{"compound": "monolayer GeS on Pt3Sn(111)", "method": "ML-r²SCAN+rVV10 with HSE06 band edges", "remark": "this method failed a lab check", "electron injection barrier [eV]": 1.2}